Values estimated by a neural network for real and hypothetical materials.

crystal, functional, remark, work of separation [J m-2]
delafossite PtCoO2(0001)/hexagonal TaB2(10-11) junction, ML-r2SCAN+rVV10, this method failed a lab check, 5.72
I4/mcm W5Si3(110) on P-4m2 AlInP2(100) [zincblende (110)], ML-r2SCAN+rVV10, this method failed a lab check, 2.47